Estimates, from a fitted model

Columns: ML-estimated thermal conductivity [W/(cm K)]; ML-estimated melting point [K]
Cr0.08Mo0.92C0.98: 0.450 2740
MgSi0.2Ge0.8N2Yb0.02O0.03: 0.119 1882
Cd0.94Be0.06S (#216): 0.057 1541
Li2In2CoSe5: 0.0195 1089
CeZn0.48Sr0.32Sb2: 0.0105 1633
Zr0.84Ti0.16CoSb: 0.114 1859
SnMgAs2: 0.056 1051
Ca2.592Sr0.288Fe0.09Mn0.03Al2Si3O12: 0.060 1901
Na2Bi4Se3O13: 0.0102 1013
Tm2Se2S: 0.0225 1846
NaSeF5: 0.0102 467
Se5Ga2Ge: 0.0193 1107
CaGeN2: 0.134 1812
W7SnAg3: 0.146 1944
DyPZr: 0.133 2289
Fe6V4O15: 0.0374 1581